Surrogate-model predictions

Crystal & Method & Remark & Work of separation W$_{sep}$ [J/m^2] \\
\hline
Pb(001) on NbSi2(0001) (C40 structure) & ML-estimated r²SCAN+rVV10 & this method has passed no lab check, and failed one on pairs that react & 1.59 \\
SnO$_2$(110)–Cd(0001) interface & ML-estimated r²SCAN+rVV10 & this method failed a lab check: a work of adhesion's change between two substrates & 1.1 \\
cubic LaCd(100) grown on cubic LuPd(100) & ML-estimated r²SCAN+rVV10 & - & 2.7 \\
rhombohedral Al$_2$O$_3$(01-12) grown on monoclinic TiS$_3$(10-1) & ML-estimated r²SCAN+rVV10 & - & 0.53 \\
fluorite ThO$_2$(110) grown on tetragonal SrMoO$_4$(001) & ML-estimated r²SCAN+rVV10 & - & 1 \\
tetragonal TiSb$_2$(110) grown on cubic ScPt(110) & ML-estimated r²SCAN+rVV10 & - & 1.93 \\
tetragonal CoPt(100) grown on orthorhombic Al$_2$TiO$_5$(011) & ML-estimated r²SCAN+rVV10 & this method failed a lab check: work of separation & 0.99 \\
Pm-3m LaPb3(111) on F-43m BeSe(111)A & ML-estimated r²SCAN+rVV10 & this method failed a lab check: work of separation & 0.96 \\
P42/mnm SnO2(100) on F-43m LiZnN(100) & ML-estimated r²SCAN+rVV10 & - & 1.14 \\
La(001) on Ca-ended CaSnO3(010) (orthorhombic perovskite structure) & ML-estimated r²SCAN+rVV10 & this method failed a lab check: a work of adhesion's change between two substrates & 1.32 \\
Pm-3m HoMg(100) on P6/mmm ZrB2(0001) & ML-estimated r²SCAN+rVV10 & - & 4.26 \\
δ-Ni$_2$Si(100) grown on rhombohedral Tl$_2$O(0001) & ML-estimated r²SCAN+rVV10 & this method failed a lab check: work of separation & 1.28 \\